Estimated by a model fitted to DFT

YSb(100)/MgSiAs2(101) was studied in surrogate r2SCAN+rVV10 (remark: this method failed a lab check: work of separation), where its ideal work of separation (W_sep) equals 0.79 J/m^2.
Within surrogate r2SCAN+rVV10, TaSe3(10-1)/LaYO3(110) (remark: this method failed a lab check: work of separation) is found to have an ideal work of separation (W_sep) of 0.42 J/m^2.
Within surrogate r2SCAN+rVV10, Ir3Ge7(110)/BaPd(010) is found to have an ideal work of separation (W_sep) of 1.83 J/m^2.
C2/c PrNbO4(22-1) on R-3m MgAl2Se4(0001) was studied in surrogate r2SCAN+rVV10, where its ideal work of separation (W_sep) equals 0.42 J/m^2.
the Al-terminated γ-LiAlO2-type LiAlO2(101)–Rh(111) interface was studied in surrogate r2SCAN+rVV10 (remark: this method failed a lab check: a work of adhesion's change between two substrates), where its separation work equals 1.56 J/m^2.
HfMo2(111)/Ti3O(0001) was studied in surrogate r2SCAN+rVV10, where its ideal work of separation (W_sep) equals 5.83 J/m^2.
Within surrogate r2SCAN+rVV10, Nb3Si(110)/Ti(10-11) is found to have an ideal work of separation (W_sep) of 4.45 J/m^2.
Within surrogate r2SCAN+rVV10, the orthorhombic perovskite-type LaInO3(010)–Al(001) interface (remark: this method failed a lab check: a work of adhesion's change between two substrates) is found to have a separation work of 2.94 J/m^2.
Fm-3m Al(100) on R-3 CaSnO3(0001) was studied in surrogate r2SCAN+rVV10 (remark: this method failed a lab check: work of separation), where its ideal work of separation (W_sep) equals 0.52 J/m^2.
RuO2(110)/MgTe2O5(110) was studied in surrogate r2SCAN+rVV10 (remark: this method failed a lab check: work of separation), where its ideal work of separation (W_sep) equals 0.75 J/m^2.
Fm-3m ZrO2(111) on Fm-3m CaSe(100) was studied in surrogate r2SCAN+rVV10, where its ideal work of separation (W_sep) equals 0.61 J/m^2.
Cu(100)/ZnAl2O4(100) was studied in surrogate r2SCAN+rVV10 (remark: this method failed a lab check: work of separation), where its ideal work of separation (W_sep) equals 1.59 J/m^2.
P-3m1 SrZn2As2(0001) on Fd-3m Ge(111) was studied in surrogate r2SCAN+rVV10, where its ideal work of separation (W_sep) equals 1.43 J/m^2.
Within surrogate r2SCAN+rVV10, Ta2Ni(110)/YZn(100) is found to have an ideal work of separation (W_sep) of 3.88 J/m^2.
Within surrogate r2SCAN+rVV10, Mo(110)/TiSb2(110) is found to have an ideal work of separation (W_sep) of 3.39 J/m^2.
Within surrogate r2SCAN+rVV10, Zr(0001)/Bi2O2Se(112) (remark: this method failed a lab check: work of separation) is found to have an ideal work of separation (W_sep) of 4.31 J/m^2.
Within surrogate r2SCAN+rVV10, BiTi8O7(010)/MoB2(10-14) is found to have an ideal work of separation (W_sep) of 2.77 J/m^2.
Cu2MgSiSe4(010)/HgF2(111) was studied in surrogate r2SCAN+rVV10, where its ideal work of separation (W_sep) equals 0.98 J/m^2.
Cs(110)/KSmS2(10-14) was studied in surrogate r2SCAN+rVV10 (remark: this method failed a lab check: work of separation), where its ideal work of separation (W_sep) equals 0.43 J/m^2.
RuB2(100)/SrMg2Sb2(0001) was studied in surrogate r2SCAN+rVV10 (remark: this method failed a lab check: work of separation), where its ideal work of separation (W_sep) equals 1.71 J/m^2.
Within surrogate r2SCAN+rVV10, TaC(100)/WSi2(001) is found to have an ideal work of separation (W_sep) of 3.84 J/m^2.
Pa(101)/Fe4N(100) was studied in surrogate r2SCAN+rVV10, where its ideal work of separation (W_sep) equals 4.4 J/m^2.
MgPd(111)/Ni3P(110) was studied in surrogate r2SCAN+rVV10, where its ideal work of separation (W_sep) equals 2.65 J/m^2.
Fm-3m Rh(110) on Fm-3m Pt(111) was studied in surrogate r2SCAN+rVV10, where its ideal work of separation (W_sep) equals 4.19 J/m^2.